Estimates, from a fitted model

# ML-estimated static dielectric constant; ML-estimated Debye temperature [K]
LiAl0.98Fe0.02O2 7.0 721
SmFO 13.1 395
Rb2GeTeO6 8.4 341
PrMnAlMoO7 19.7 450
Ga0.89In0.11N 10.3 583
Ba0.307V0.0415Eu0.6505Ti1.01O2.95 125 498
ZrPbO4 22.6 371
RbAgP2O6 6.8 281